Machine-learning estimates, not calculations

crystal, theory, remark, result
Pd7Se4(110) [P21212]/P(010) [Cmce] interface, surrogate r²SCAN+rVV10, this method failed a lab check: work of separation, work of interfacial separation 1.3 J m⁻²
Ti(0001) [P63/mmc]/RuSi(100) [P213] interface, surrogate r²SCAN+rVV10, this method failed a lab check: work of separation, work of interfacial separation 4.9 J m⁻²
Pd(001) on LaInO3(010) (orthorhombic perovskite structure), surrogate r²SCAN+rVV10, this method failed a lab check: a work of adhesion's change between two substrates, work of separation (WoS) 2.1 J m⁻²
TaB2(10-11) [P6/mmm]/PbSe(110) [Fm-3m] interface, surrogate r²SCAN+rVV10, this method failed a lab check: work of separation, work of interfacial separation 1.1 J m⁻²
RbLaS2(0001) [R-3m]/La2O2Te(102) [I4/mmm] interface, surrogate r²SCAN+rVV10, -, work of interfacial separation 0.6 J m⁻²
P4/mcc TaTe4(110) on F-43m CdTe(110), surrogate r²SCAN+rVV10, this method failed a lab check: work of separation, work of interfacial separation 0.2 J m⁻²
PbS(110) [Fm-3m]/SiC(110) [F-43m] interface, surrogate r²SCAN+rVV10, -, work of interfacial separation 1.8 J m⁻²
V3B4(110) [Immm]/Bi2O2Te(103) [I4/mmm] interface, surrogate r²SCAN+rVV10, this method failed a lab check: work of separation, work of interfacial separation 1.9 J m⁻²
P4/mmm Ba2Nb5O9(001) on R-3m Pt3Te4(0001), surrogate r²SCAN+rVV10, -, work of interfacial separation 1.1 J m⁻²
Li(111) [Im-3m]/MgB2(0001) [P6/mmm] interface, surrogate r²SCAN+rVV10, -, work of interfacial separation 4 J m⁻²
Pd7Se4(100) [P21212]/NbGa3(001) [I4/mmm] interface, surrogate r²SCAN+rVV10, -, work of interfacial separation 2.6 J m⁻²
Ti3AlC2(0001) [P63/mmc]/Ta2GaC(0001) [P63/mmc] interface, surrogate r²SCAN+rVV10, -, work of interfacial separation 5.4 J m⁻²
MoSi2(001) [I4/mmm]/TiTc(110) [Pm-3m] interface, surrogate r²SCAN+rVV10, -, work of interfacial separation 4.7 J m⁻²
NaCl(110) (rock salt structure) covered by Ca(001), surrogate r²SCAN+rVV10, this method failed a lab check: a work of adhesion's change between two substrates, work of separation (WoS) 0.5 J m⁻²
NaI(100) [Fm-3m]/BN(100) [F-43m] interface, surrogate r²SCAN+rVV10, -, work of interfacial separation 0.3 J m⁻²
SrCaSi(001) [Pnma]/NaYS2(10-14) [R-3m] interface, surrogate r²SCAN+rVV10, -, work of interfacial separation 0.9 J m⁻²
Ti2Se(110) [Pnnm]/Th(111) [Fm-3m] interface, surrogate r²SCAN+rVV10, -, work of interfacial separation 2.5 J m⁻²
C2/m Pt3Si(10-1) on Cmce BaSiN2(010), surrogate r²SCAN+rVV10, this method failed a lab check: work of separation, work of interfacial separation 1.7 J m⁻²
Pd(110) [Fm-3m]/PtSi(100) [Pnma] interface, surrogate r²SCAN+rVV10, -, work of interfacial separation 4.2 J m⁻²
Li(110) on WO2(111) (tugarinovite structure), surrogate r²SCAN+rVV10, "this method has passed no lab check, and failed one on pairs that react", work of separation (WoS) 1.9 J m⁻²
TaN(10-11) [P-6m2]/Ta2Ni(110) [I4/mcm] interface, surrogate r²SCAN+rVV10, -, work of interfacial separation 4.7 J m⁻²
Pm-3m VIr3(100) on Pm-3m RbMnF3(100), surrogate r²SCAN+rVV10, this method failed a lab check: work of separation, work of interfacial separation 1.6 J m⁻²
TiIr3(110) [Pm-3m]/CaF2(110) [Fm-3m] interface, surrogate r²SCAN+rVV10, this method failed a lab check: work of separation, work of interfacial separation 1.2 J m⁻²
Pm-3m TiIr3(110) on I4/mmm Ba2SnO4(001), surrogate r²SCAN+rVV10, this method failed a lab check: work of separation, work of interfacial separation 1.1 J m⁻²
Fd-3m LuIr2(110) on Fm-3m Cu(111), surrogate r²SCAN+rVV10, -, work of interfacial separation 3.6 J m⁻²
SrRuO3(010) [Pnma]/GaAs(100) [F-43m] interface, surrogate r²SCAN+rVV10, this method failed a lab check: work of separation, work of interfacial separation 2 J m⁻²
F-43m ScAuSn(110) on I41/amd TbVO4(100), surrogate r²SCAN+rVV10, -, work of interfacial separation 1.6 J m⁻²
SiO2(001) [P41212]/HfO2(100) [P42/nmc] interface, surrogate r²SCAN+rVV10, -, work of interfacial separation 2.9 J m⁻²
V(100) [Im-3m]/PaN(100) [Fm-3m] interface, surrogate r²SCAN+rVV10, -, work of interfacial separation 3.4 J m⁻²
HfTe5(010) [Cmcm]/CrB(111) [Cmcm] interface, surrogate r²SCAN+rVV10, -, work of interfacial separation 0.8 J m⁻²
PdAs2(110) [Pa-3]/Ba3SiO5(112) [I4/mcm] interface, surrogate r²SCAN+rVV10, this method failed a lab check: work of separation, work of interfacial separation 0.6 J m⁻²
MnPt(001) [P4/mmm]/NbRh3(110) [Pm-3m] interface, surrogate r²SCAN+rVV10, -, work of interfacial separation 4.8 J m⁻²